## Zr in Ni at 400 K
ML-r²SCAN results
free energy of solute segregation to grain boundaries: -1.16 eV

## S-doped Rh at 500 K
ML-r²SCAN results
free energy of solute segregation to grain boundaries: -1.59 eV

## Li in Cu at 750 K
ML-r²SCAN results
free energy of solute segregation to grain boundaries: -0.23 eV

## Ni-doped Ru at 900 K
ML-r²SCAN results
free energy of solute segregation to grain boundaries: -0.38 eV

## Tl in Ru at 700 K
ML-r²SCAN results
free energy of solute segregation to grain boundaries: -0.95 eV

## F-doped Ag at 400 K
ML-r²SCAN results
free energy of solute segregation to grain boundaries: -0.66 eV

## Bi-doped Cu at 500 K
ML-r²SCAN results
free energy of solute segregation to grain boundaries: -1.04 eV

## Be-doped Ni at 700 K
ML-r²SCAN results
free energy of solute segregation to grain boundaries: -0.38 eV

## Y-doped Ir at 600 K
ML-r²SCAN results
free energy of solute segregation to grain boundaries: -1.48 eV

## H-doped Pt at 900 K
ML-r²SCAN results
free energy of solute segregation to grain boundaries: -0.11 eV

## Te-doped Al at 550 K
ML-r²SCAN results
free energy of solute segregation to grain boundaries: -1.09 eV

## Sb-doped Au at 650 K
ML-r²SCAN results
free energy of solute segregation to grain boundaries: -0.35 eV

## Br in Rh at 400 K
ML-r²SCAN results
free energy of solute segregation to grain boundaries: -1.46 eV

## Tl-doped Ir at 750 K
ML-r²SCAN results
free energy of solute segregation to grain boundaries: -1.12 eV

## Zn-doped Mo at 550 K
ML-r²SCAN results
free energy of solute segregation to grain boundaries: -0.56 eV

## Hf-doped W at 600 K
ML-r²SCAN results
free energy of solute segregation to grain boundaries: -0.66 eV

## Zn-doped Al at 450 K
ML-r²SCAN results
free energy of solute segregation to grain boundaries: -0.16 eV

## S in Cu at 750 K
ML-r²SCAN results
free energy of solute segregation to grain boundaries: -0.95 eV

## P impurity in HCP Co at T = 700 K
ML-r²SCAN results
free energy of solute segregation to grain boundaries: -0.78 eV

## Br-doped Cu at 800 K
ML-r²SCAN results
free energy of solute segregation to grain boundaries: -1.10 eV

## K-doped Pt at 600 K
ML-r²SCAN results
free energy of solute segregation to grain boundaries: -1.30 eV

## O-doped Cu at 750 K
ML-r²SCAN results
free energy of solute segregation to grain boundaries: -0.81 eV

## Cr-doped Ni at 400 K
ML-r²SCAN results
free energy of solute segregation to grain boundaries: -0.20 eV

## As in Co at 600 K
ML-r²SCAN results
free energy of solute segregation to grain boundaries: -0.57 eV